amorphous W36Ti35Ta29 oxide / ML-r2SCAN+rVV10 (remark: a learned potential made the glass) / density: 5.7 g/cm³
a-Ta$_{0.6}$Al$_{0.2}$Zr$_{0.2}$O$_{2.2}$ / ML-r2SCAN+rVV10 (remark: a learned potential made the glass) / density: 6.6 g/cm³